All results below come from a machine-learned surrogate that estimates what the named method would give; none is a calculation or measurement. Some random noise has been added.

Going by ML-estimated r2SCAN, the interfacial segregation energy for the Ag interstitial placed at the Ca5Ge3 (relaxed from COD 1525750)-on-Si(110) interface (remark: an idealized interface) should be -2.81 eV.
This section concerns a complex of the P_N substitutional defect and the S interstitial at nearest-neighbour separation in wurtzite AlN, whose binding energy (drop in energy from two distant neutral defects to one neutral pair) in ML-estimated HSE06 is 0.8 eV.
If ML-estimated r2SCAN+rVV10 is used for the Cd(0001)/RhSi(001) (FeSi structure) stack with B at 1.00 monolayer coverage between the layers (remark: this method has passed no lab check, and failed one on pairs that react), the resulting relaxed interfacial work of separation is 0.9 J/m².
The ML-estimated r2SCAN functional places the segregation energy for the ScB12/Si(001) heterointerface hosting substitutional Al on the Si site (remark: an idealized interface) at -1.15 eV.
Going by ML-estimated r2SCAN, the interfacial work of separation (both surfaces relaxed, impurity retained by the one that binds it more strongly) for an interface holding 1/2 ML of S between Ag(111) and MoSi2(001) (molybdenum disilicide structure) (remark: not checked against measurements) should be about 0.3 J/m2.
[ML-estimated HSE06] The defect binding energy (pair and separate parts all uncharged, positive means bound) for a single La atom replacing W as a nearest neighbour of Ta substituting for W in monolayer WS2 is 0.3 eV.
What does ML-estimated HSE06 give for the binding energy of a pair of adjacent defects in monolayer MoSe2 comprising an adsorbed Au atom and substitutional Al on the Mo site (remark: all defects neutral)? 1.5 eV.
For the segregation energy (negative when the best interface site is more stable than a site inside the semiconductor) of the MoNi4 (relaxed from COD 1523776)/Si(111) interface with B on a host lattice site (remark: an idealized interface), ML-estimated r2SCAN yields about -0.5 eV.
At the ML-estimated HSE06 level, the interstitial binding energy (relative to the existing neutral cluster and a distant neutral interstitial, positive if bound) for the complex formed when interstitial Sc joins a vacancy whose nearest neighbours include two Te in Si is 2.1 eV.
Density functional theory with ML-estimated r2SCAN+rVV10 puts the work of separation after relaxation for the Cu3Au(111)/rock salt-type MgO(001) junction incorporating Ti at an areal density of 9.8 nm^-2 (remark: this method failed a lab check: a work of adhesion's change between two substrates) at 2.0 J/m².
Within the ML-estimated r2SCAN approximation, the relaxed work of separation (impurity left on the energetically preferred surface) for Al(001) on C49-type HfSi2(111) with 3.9e14 atoms/cm² of B between them (remark: not checked against measurements) takes the value 1.63 J/m².
Checked the ML-estimated r2SCAN segregation energy (final minus initial energy as the dopant leaves the semiconductor interior for the best interface site) for an interstitial Hf atom at the plane of contact between LaGe (relaxed from COD 7222537) and Si(111) (remark: an idealized interface) and got about -1.5 eV.
